Surrogate-model predictions

GaAs (space group F-43m), diffusing Ni interstitials in the +2 charge state, zinc-blende / ML-estimated HSE06 / long-range migration barrier 0.6 eV